Machine-learning estimates, not calculations

According to ML-r2SCAN+rVV10, TiRu (100) on a SrRuO3 (010) substrate has a work of interfacial separation of 5.73 J m-2. According to ML-r2SCAN+rVV10, Nb4N5 (001) on a RbCl (100) substrate (remark: this method failed a lab check: work of separation) has a work of interfacial separation of 0.56 J m-2. According to ML-r2SCAN+rVV10, TiRe (100) on an AlGaN2 (010) [wurtzite (10-10)] substrate (remark: this method failed a lab check: work of separation) has a work of interfacial separation of 3.08 J m-2. At the ML-r2SCAN+rVV10 level, I4/m Nb5Se4(100) on P213 RuGe(100) (remark: this method failed a lab check: work of separation) shows a work of interfacial separation of 1.21 J m-2. According to ML-r2SCAN+rVV10, BiOBr (001) on a LaCuOSe (102) substrate has a work of interfacial separation of 0.54 J m-2. According to ML-r2SCAN+rVV10, CoGe (100) on a SrSn2As2 (0001) substrate has a work of interfacial separation of 1.32 J m-2. According to ML-r2SCAN+rVV10, Pd (110) on a CoSi2 (111) substrate has a work of interfacial separation of 4.06 J m-2. At the ML-r2SCAN+rVV10 level, Os (0001)/TiO2 (110) (brookite structure) (remark: this method failed a lab check: a work of adhesion's change between two substrates) shows a work of separation (WoS) of 1.31 J m-2. At the ML-r2SCAN+rVV10 level, TbZn (110) on a Sr3GeO (100) substrate (remark: this method failed a lab check: work of separation) shows a work of interfacial separation of 1.15 J m-2. At the ML-r2SCAN+rVV10 level, I4/mcm Ta5Si3(101) on F-43m ScNiBi(110) (remark: this method failed a lab check: work of separation) shows a work of interfacial separation of 2.68 J m-2. According to ML-r2SCAN+rVV10, Lu (0001) on an InS (010) substrate (remark: this method failed a lab check: work of separation) has a work of interfacial separation of 3.17 J m-2. According to ML-r2SCAN+rVV10, Rb3AuO (110) on a Bi2Al4O9 (010) substrate has a work of interfacial separation of 1.21 J m-2. At the ML-r2SCAN+rVV10 level, LaSe (100) on a GaSb (100) substrate (remark: this method failed a lab check: work of separation) shows a work of interfacial separation of 1.46 J m-2. At the ML-r2SCAN+rVV10 level, Cu2ZnSnS4 (001) on a ZnAs2 (100) substrate shows a work of interfacial separation of 0.9 J m-2. At the ML-r2SCAN+rVV10 level, La (001)/KBr (110) (rock salt structure) (remark: this method failed a lab check: a work of adhesion's change between two substrates) shows a work of separation (WoS) of 0.47 J m-2. At the ML-r2SCAN+rVV10 level, TiAl3 (112) on a NbIr (101) substrate shows a work of interfacial separation of 4.33 J m-2.